Crystal  Symmetry  Case  Theory  Remark  Result
F4ORaTi  Pbcm, #57  (110) face, from the bulk band edges  ML-HSE06 hybrid DFT  -  ionization energy 8.13 eV
Mg2ZrO4  P4122  -  ML-r2SCAN meta-GGA  -  electronic permittivity 3.42
PV  P63/mmc, #194  (11-20) face  ML-r2SCAN meta-GGA  -  work function 4.65 eV
GaIn7P8  F-43m, #216  phosphorus self-interstitial  ML-HSE06 hybrid DFT  further charges may be stable  transition level above valence band (0/-1) 1.19 eV
AlAs0.9375P0.0625/GaAs interface, coherently strained to (110)-oriented Ge  -  -  ML-HSE06+SOC  this method failed a lab check  electron barrier from the first layer into the second -0.06 eV
BrHSZr  R3m, #160  -  ML-HSE06 hybrid DFT  -  estimated band gap 2.82 eV
1L WSSe (Se side down) contacted by Ru(0001)  -  -  ML-r2SCAN+rVV10  -  unrelaxed work of separation 1.27 J/m²
amorphous Ta41Ti28Si21Zr10 oxide  -  -  ML-r2SCAN+rVV10  a learned potential made the glass  formation energy -3.13 eV/atom
BaS5Zn4  P213, #198  barium antisite on the sulfur site, at the chemical potential limit most favorable to the defect  ML-r2SCAN+rVV10 with HSE06 band edges  further charges may be stable  formation energy with Fermi level in mid gap 3.28 eV
K2MoS6Se  Pnma, #62  (001) face  ML-r2SCAN meta-GGA  -  ionization energy 5.01 eV
NbO4Sm  P212121, #19  niobium self-interstitial  ML-DD-RSH-CAM  further charges may be stable; 4f levels left out  transition level above valence band (+1/0) 4.74 eV
a-Si-Y-O-N (cation ratio Si:Y = 69:31, N/(N+O) = 0.33)  -  -  an ML model of a learned potential  -  density 3.52 g/cm³
amorphous Ta–Ti–Si–B alloy (64 at.% Ta, 13 at.% Ti, 16 at.% Si and 7 at.% B)  -  -  ML-r2SCAN meta-GGA  a learned potential made the glass; the modulus is about 15% above a fully relaxed glass's  Young's modulus 176 GPa
AlGaMn  P63/mmc, #194  -  ML-r2SCAN meta-GGA  -  shear modulus 59 GPa
a-ZnLiInGeOx (Zn:Li:In:Ge = 67:16:11:6)  -  -  ML-r2SCAN+rVV10  a learned potential made the glass  density 5.30 g/cm³
BaZr0.75Ti0.25O3/KNbO3 interface, coherently strained to (001)-oriented LaScO3  -  -  an ML model of a dielectric-dependent hybrid+SOC  this method failed a lab check  hole barrier from the first layer into the second -0.38 eV